Estimates from a network trained on simulations for materials that may not exist (not simulated directly)

Q: What does ML-r2SCAN meta-GGA give for crystalline RuN on amorphous ZrO2 (remark: a learned potential made the glass)?
A: The unrelaxed work of separation is 1.90 J m-2.

Q: What does ML-r2SCAN meta-GGA give for crystalline HfTaN₂ deposited on SiO₂ (remark: a learned potential made the glass)?
A: The unrelaxed work of separation is 0.62 J m-2.

Q: What does ML-r2SCAN meta-GGA give for Mg₃Zn deposited on SiO₂ (remark: a learned potential made the glass)?
A: The unrelaxed work of separation is 1.06 J m-2.

Task: estimate the ML-r2SCAN meta-GGA result for LuV deposited on Al₂O₃ (remark: a learned potential made the glass).
Answer: unrelaxed work of separation 3.60 J m-2